Estimated by a model fitted to DFT

Crystal, System, Method, Binding energy (positive if they attract) (Ag_Hf(-2) + v_Zr(0) → Ag_Hf–v_Zr(-2)) [eV]
"Hf0.5Zr0.5O2 in hafnia's polar orthorhombic form, with Hf and Zr in alternate (001) planes", Ag in place of one Hf atom next to a V_Zr vacancy, ML-predicted HSE06, 1.14